Machine-learning estimates, not calculations

According to estimated r2SCAN+rVV10, P63/mmc Nb2AlC(10-10) on R-3m NiBr2(0001) (remark: this method failed a lab check: work of separation) has a separation work of 0.55 J m-2.